Predictions of a model fitted to DFT for known or invented materials:

At the ML-r²SCAN+rVV10 with HSE06 band edges level, P42/mnm TaO2(110) on R3m BaTiO3(11-20) (remark: this method failed a lab check) shows a p-type Schottky barrier height of 3.4 eV.
At the ML-r²SCAN+rVV10 with HSE06 band edges level, cubic Ca(100) on Ruddlesden-Popper Ba2ZrS4(001) (remark: this method failed a lab check) shows a p-type Schottky barrier height of 2.3 eV.
At the ML-r²SCAN+rVV10 with HSE06 band edges level, monoclinic Nb6C5(021) on orthorhombic SnS(100) (remark: this method failed a lab check) shows a p-type Schottky barrier height of 0.9 eV.
According to ML-r²SCAN+rVV10 with HSE06 band edges, fcc Au(111) on monoclinic ZnSiO3(110), lattice match 2 (remark: this method failed a lab check) has a p-type Schottky barrier height of 3.5 eV.